Learned estimates of DFT results for materials that may not exist (not first-principles results)

## Cs2GeF6 (P63mc, hexagonal)
ML-r2SCAN results
hole mass: 27.6 m_e

## NpFrSe2 (P63/mmc, hexagonal)
ML-r2SCAN+rVV10 results
hole mass: 1.02 m_e

## BiBaSe2Br (Pnma)
ML-r2SCAN+rVV10 results
hole mass: 1.62 m_e

## GeAs2 (Pnma, orthorhombic)
ML-r2SCAN+rVV10 results
hole mass: 0.49 m_e

## InMg2PN4 (I-42m, tetragonal)
ML-r2SCAN+rVV10 results
hole mass: 1.39 m_e

## Sc2La4BrClO8 (P4/mmm, tetragonal)
ML-r2SCAN results
hole mass: 1.84 m_e

## NiPbCs2O4 (Imma, orthorhombic)
ML-r2SCAN+U results
hole mass: 2.94 m_e

## YLaSiS5 (P212121, orthorhombic)
ML-r2SCAN+rVV10 results
hole mass: 1.55 m_e